Ge1−xSnx (x = 0.125)/Si1−xGex (x = 0.65625) interface on a (001) Si substrate
functional: ML-HSE06 with spin–orbit coupling
remark: this method failed a lab check
electron barrier from the first layer into the second: 0.0 eV

ZnSe/Al0.0625Ga0.9375P0.875Sb0.125 interface on a (001) In0.25Ga0.75As substrate
functional: ML-HSE06 with spin–orbit coupling
remark: this method failed a lab check
electron barrier from the first layer into the second: 0.0 eV

InxAl1−xAs (x = 0.375)/AlAs1−xPx (x = 0.75) interface on a (001) InAs substrate
functional: ML-HSE06 with spin–orbit coupling
remark: this method failed a lab check
electron barrier from the first layer into the second: -0.3 eV

In0.5Al0.0625Ga0.4375As/InxGa1−xAs (x = 0.8125) interface on a (001) GaSb substrate
functional: ML-HSE06 with spin–orbit coupling
remark: this method failed a lab check
electron barrier from the first layer into the second: -0.1 eV